However they are worded, all statements below give machine-learned estimates of the named method's results, not calculations or measurements. Some random noise has been added.

We report the ML-estimated HSE06 interstitial-to-cluster binding energy for Si containing an interstitial Mo atom attached to the Al4V cluster (remark: all defects neutral) as 2.1 eV.
The value we adopt for the ML-estimated HSE06 pair dissociation energy (energy needed to split the neutral pair into isolated neutral defects) of the Ta_i defect next to substitutional Ba on the Ge site in Ge is about 2.4 eV.
In this work, the interface segregation energy for the Ti/Si(110) heterointerface hosting the S_Si substitutional defect (remark: an idealized interface) at the ML-estimated r2SCAN level is about -3.4 eV.
With exchange and correlation described by ML-estimated HSE06, the neutral complex binding energy for the nearest-neighbour configuration of one Li atom in place of a host Zn atom and Sb on the S sublattice in zinc-blende ZnS is 0.77 eV.
The pair dissociation energy (energy needed to split the neutral pair into isolated neutral defects) that ML-estimated HSE06 assigns to the Hf_i defect and a single Bi atom replacing O in adjacent positions in the rutile SnO2 lattice is about -0.3 eV.
The trap binding energy (last interstitial only, all species neutral, positive if trapped) obtained with ML-estimated HSE06 for Ge containing interstitial O attached to a dopant-vacancy complex of composition Sb2V is 2.1 eV.
For the pairing energy (isolated neutral defects minus neutral pair, positive if bound) of a single N interstitial immediately neighbouring a single P atom replacing Ge in SiGe, ML-estimated HSE06 yields 1.4 eV.
